Approximate values: calculated results with some random noise added.

The approximate r2SCAN+rVV10 with HSE06 band edges value of the hole barrier from the lower sheet into the upper for the 2D heterostructure WSeS/PdS2 (remark: this method failed a lab check: barrier for holes) is about 0.12 eV.
Our approximate r2SCAN+rVV10 estimate of the work of separation for Pm-3m Cu3Au(111) on P63/mmc ZrNi3(0001) is about 4.3 J/m².
According to approximate r2SCAN+rVV10 with HSE06 band edges, the electron barrier from the lower sheet into the upper for the 2D heterostructure SnS/GaSe equals about 0.0 eV.
For the valence offset (film less substrate) of a Rb2HgO2 (001) [I4/mmm]/ScNiBi (100) [F-43m] heterostructure, approximate r2SCAN+rVV10 with HSE06 band edges yields -1.7 eV.
For Sn dissolved in Ag at 500 K, the segregation energy at the deepest site expected from approximate r2SCAN is about 0.00 eV.
Approximate r2SCAN+rVV10 | I4/mmm SrO2(001) on R-3 CaPdF6(11-20) | work of separation | about 1.11 J/m²
Note on the P-for-Ge substitution at plane 4, site 4 (1 Ge + 3 Si coordination) in a-Ti0.33(Si,Ge)0.67-on-Si0.5Ge0.5 contact sample 2: segregation energy from the bulk with approximate r2SCAN (VASP, relaxed, force limit: 0.01) is about -0.31 eV.
The predicted free energy of segregation to grain boundaries for B dissolved in Rh at 700 K, using approximate r2SCAN, is -1.05 eV.
Within approximate HSE06, the binding energy (positive if they attract) (between neutral defects) for the Ge–O complex (Ge_Al–O_i) in alpha-Al2O3 comes to about 1.60 eV.
Estimated binding energy (positive if they attract) (P_Si(-3) + P_Si(-3) → P_Si–P_Si(-6)) for the P–P complex (P_Si–P_Si) in β-Si3N4 (P63/m) (remark: P_Si–P_Si(-6) may not be converged; some electrons of P_Si–P_Si(-6) may be the host's own; some electrons of P_Si(-3) may be the host's own) (approximate PBE0): about -1.4 eV.
For the vacancy–F complex (V_Ca–F_i) in fluorite CaF2, the transition level above valence band (0/-1) at the approximate r2SCAN level of theory is about 0.5 eV.
For the work of separation for KLaTe2 (10-14) [R-3m] grown on LaP (100) [Fm-3m], the approximate r2SCAN+rVV10 value is 0.6 J/m².
